Estimates for ideal, clean interfaces

Compound; Method; Remark; Interfacial work of separation [J m⁻²]
P63/m Nb3S4(11-20) on Pm-3n V3Ge(100); ML-estimated r²SCAN+rVV10; -; 2.3
ruthenium(0001) deposited on tantalum diboride (0001); ML-estimated r²SCAN+rVV10; -; 5.9
Sr4P2O(001) deposited on barium iodide (100); ML-estimated r²SCAN+rVV10; -; 0.3
Pnma NiSi(011) on R-3m RbLaS2(10-11); ML-estimated r²SCAN+rVV10; this method failed a lab check: work of separation; 1.1